Neural-network predictions for real and hypothetical materials

ML-r²SCAN predicts that Ba2Hf14Mg3Zr24Ga21 (Cmmm, No. 65) has an interband imaginary permittivity ε″ at 2 eV of 19.8.